Calculated results with some random noise added

When a pair made of a substitutional Be impurity at the Si site and a substitutional vanadium impurity at the Si site in 4H-SiC [P6$_{3}$mc] is calculated with approximate DFT-HSE06, the (-1/0) level's depth below the conduction band minimum is 2.87 eV.
We ran approximate HSE06 on the first-neighbour pair formed by Ba on the Hf sublattice and Ta at a site normally held by Hf in monoclinic HfO2 [P21/c] (remark: the host may rearrange around Ba_Hf–Ta_Hf(+2); a lower state of Ba_Hf–Ta_Hf(+2) may be missing; the host may rearrange around Ba_Hf–Ta_Hf(+1)) and found that its ε(+2/+1) measured down from the conduction band edge is 5.46 eV.
We ran approximate HSE06 on an O_i interstitial in C-type Y2O3 and found that its +1/0 thermodynamic level below the CBM is 4.82 eV.
When As on N's site next to Fe on Ga's site in wurtzite GaN is calculated with approximate HSE06, the +2/+1 level below the conduction band minimum is 3.36 eV.